Surrogate-model predictions

We ran ML-r2SCAN+rVV10 on SrMg2As2 (10-11) grown on BaI2 (001) and found that its work of interfacial separation is 0.3 J m⁻².